However they are worded, all statements below give machine-learned estimates of the named method's results, not calculations or measurements. Some random noise has been added.

For reference, the ML-estimated r2SCAN+rVV10 relaxed work of separation for the interface between Mo(110) and TaN(001) (rock salt structure) containing Mg at an areal density of 2.1 nm^-2 (remark: this method has passed no lab check, and failed one on pairs that react) is about 3.0 J/m².
[ML-estimated HSE06] The pair binding energy (neutral charge states, negative if unbound) for Si substituting for P immediately neighbouring one N atom in place of a host P atom in zinc-blende GaP is 0.1 eV.
For the binding energy for Ge occupying one Ga site in the first coordination shell of an interstitial Cu atom in β-Ga2O3 (remark: all defects neutral), the ML-estimated HSE06 value is 0.06 eV.
The entry for interstitial H placed at the Li (bcc)-on-Si(111) interface (remark: an idealized interface) records the ML-estimated r2SCAN interface segregation energy (referenced to the dopant inside the semiconductor, negative if the best interface site attracts it) as -1.7 eV.
Going by ML-estimated r2SCAN, the best-site segregation energy for Au at an interstitial site at the interface of Y on Ge(001) (remark: an idealized interface) should be -3.3 eV.
Next is substitutional Si on the Hf site immediately neighbouring a single Ti interstitial in HfO2 (P21/c), where ML-estimated HSE06 puts the pair binding energy (neutral charge states, negative if unbound) at about 2.25 eV.
For an interface holding an amount of B equivalent to 0.43 ML between Pd(111) and orthorhombic perovskite-type SrSnO3(001) (remark: not checked against measurements), we find the ML-estimated r2SCAN work of separation to be 2.5 J/m².
In this work, the relaxed work of separation for α-MoB-type MoB(112) covered first with 1/4 ML of B and then with Cu(001) (remark: not checked against measurements) at the ML-estimated r2SCAN level is 3.1 J/m².
ML-estimated r2SCAN+rVV10 predicts the relaxed interfacial work of separation for the Ni(001)/In2O3(110) (bixbyite structure) interface after the addition of H at a coverage of 2/3 ML (remark: this method failed a lab check: a work of adhesion's change between two substrates) to be 1.61 J/m².
Within the ML-estimated r2SCAN approximation, the relaxed work of separation for the interface between W(110) and bixbyite-type Sc2O3(110) containing 1.2e15 Cl atoms per square centimetre (remark: not checked against measurements) takes the value 0.40 J/m2.
